Surrogate-model predictions

estimated r2SCAN run on ZnS [F-43m], Ge migration by the interstitial mechanism, zinc-blende, charge -2 finished: migration barrier = 0.97 eV
ML-predicted r2SCAN run on zincblende BN, Ge_{i} migration, doubly positive finished: migration barrier = 2.34 eV
estimated r2SCAN run on GeO2 [P3121], Mo migration by the interstitial mechanism, α-quartz, charge +2 finished: migration barrier = 1.3 eV
ML-HSE06 run on 4H-SiC [P63mc], Ag substitutional on Si neighboring an interstitial Ni atom (Ag_{Si}–Ni_{i}) finished: binding energy (positive if they attract) (Fermi level at the valence band's top) = 0.9 eV
estimated HSE06 run on zincblende GaAs, Se substitutional on As neighboring a Ga monovacancy (Se_{As}–V_{Ga}) (remark: shallow levels aren't counted) finished: transition level above valence band (-1/-2) = 0.45 eV
ML-predicted HSE06 run on alpha-quartz SiO2 [P3221], Cu on Si's site next to P on Si's site finished: binding energy (positive if they attract) (Cu_Si(-3) + P_Si(+1) → Cu_Si–P_Si(-2)) = 3.17 eV
ML-HSE06 run on θ-Al2O3, Ge substitutional on Al neighboring a Mg substitutional on Al (Ge_{Al}–Mg_{Al}) finished: binding energy (positive if they attract) (between neutral defects) = 5.61 eV
ML-estimated HSE06 run on diamond cubic Si [Fd-3m], interstitial Cu atom neighboring an interstitial vanadium atom finished: binding energy (positive if they attract) (Cu_i(+1) + vanadium_i(+1) → Cu_i–vanadium_i(+2)) = 0.09 eV
ML-HSE06 run on m-ZrO2, As substitutional on O neighboring a Mo substitutional on Zr (As_{O}–Mo_{Zr}) (remark: shallow levels aren't counted) finished: transition level above valence band (+3/+1) = 1.85 eV
ML-HSE06 run on zincblende Si0.5Ge0.5 [F-43m], interstitial Be atom neighboring an interstitial Co atom (Be_{i}–Co_{i}), an ordered alloy finished: binding energy (positive if they attract) (Be_i(0) + Co_i(+1) → Be_i–Co_i(+1)) = 0.45 eV
ML-estimated HSE06 run on HfO2 [Pca21], Lu on Hf's site next to Mo on Hf's site finished: binding energy (positive if they attract) (Lu_Hf(-1) + Mo_Hf(0) → Lu_Hf–Mo_Hf(-1)) = 0.05 eV
ML-estimated HSE06 run on diamond (C), Bi substitutional neighboring a Si substitutional (Bi_{C}–Si_{C}) (remark: shallow levels aren't counted) finished: transition level below conduction band (+2/+1) = 5.2 eV
ML-HSE06 run on rocksalt MgO, diffusion of Mg-site Sr via Mg vacancies, doubly negative finished: migration barrier = 2.45 eV
surrogate HSE06 run on 2H-MoS2 [P63/mmc], C substitutional on Mo neighboring a Hf substitutional on Mo (C_{Mo}–Hf_{Mo}) (remark: shallow levels aren't counted) finished: transition level below conduction band (0/-1) = 1.35 eV
surrogate r2SCAN run on zincblende BAs, diffusion of B-site Li via B vacancies, singly negative finished: migration barrier = 3.43 eV
ML-predicted HSE06 run on wurtzite GaN [P63mc], La on Ga's site next to P on N's site (remark: shallow levels aren't counted) finished: transition level above valence band (+4/+2) = 0.21 eV
estimated r2SCAN run on HfZrO4 [Pc], Cd migration by the interstitial mechanism, ordered ferroelectric, charge +2 finished: migration barrier = 1.66 eV
ML-predicted HSE06 run on beta-Si3N4, C substitutional on N neighboring a C substitutional on Si (C_{N}–C_{Si}) (remark: shallow levels aren't counted) finished: transition level above valence band (+3/+2) = 0.05 eV
estimated r2SCAN run on wurtzite BeO, diffusion of Be-site Ge via Be vacancies, doubly negative finished: migration barrier = 2.29 eV
ML-HSE06 run on wurtzite AlN [P63mc], Ge on Al's site next to interstitial Al (remark: shallow levels aren't counted) finished: transition level above valence band (+2/0) = 3.93 eV